{"compound": "ZrNi6Al", "space_group": "P4/mmm", "system": "Al and Ni on each other's sites, charge: 0", "method": "ML-r2SCAN", "formation energy of a pair of neighbouring anti-site defects [eV]": 0.75}
{"compound": "amorphous Sb47Y35Al18 oxynitride with 11% N", "method": "ML-r2SCAN", "remark": "a learned potential made the glass", "predicted energy gap including band tails [eV]": 2.75}
{"compound": "LaOCl(001)/Si₂CN₄(100) interface", "method": "ML-r2SCAN+rVV10 with HSE06 band edges", "VBO (LaOCl relative to Si₂CN₄) [eV]": -0.86}
{"compound": "intermetallic ScTaMn₄", "space_group": "R3m", "method": "ML-r2SCAN", "bulk modulus B_0 [GPa]": 86}
{"compound": "CaCuGe2", "space_group": "Cmcm", "method": "ML-r2SCAN", "bulk modulus B_0 [GPa]": 73}
{"compound": "a-Si₀.₁₄As₀.₀₇Se₀.₅₉S₀.₂", "method": "an ML model of a learned potential", "volumetric mass density [g/cm^3]": 3.25}
{"compound": "strontium aluminum silicide (SrAl₂Si₂)", "space_group": "P6₃/mmc", "system": "(213̄0)-oriented surface", "method": "ML-r2SCAN", "WF [eV]": 3.58}
{"compound": "PtSi(011)/TiPtGe(110) contact", "method": "ML-r2SCAN+rVV10 with HSE06 band edges", "remark": "this method failed a lab check", "barrier height Φ_Bn [eV]": 0.97}